Task: estimate the ML-TASK result for F₃HgNa (space group R3c, no. 161).
Answer: estimated band gap E_g 2.97 eV

Task: estimate the ML-DFT (r2SCAN) result for Cu₂MgSe₃SiTe (space group Cm, no. 8).
Answer: isotope-pure κ_ph at T = 300 K, averaged over directions (BTE, r2SCAN) 4.4 W/(m·K)

Task: estimate the ML-r²SCAN+D4 result for the Br₂C₁₂F₈N₂ (0 1 0) surface (space group P2₁/c, no. 14).
Answer: IP 6.43 eV

Task: estimate the ML-r²SCAN+rVV10 result for the (010) surface of C9H15NOS (space group P-1).
Answer: IP 4.87 eV